Crystal  Method  γ_int [J/m²]
Rh2Sb on a CdZnTe2 (001) substrate  ML-r²SCAN  0.70
PdSb2 on In2AsP(110)  ML-r²SCAN  0.76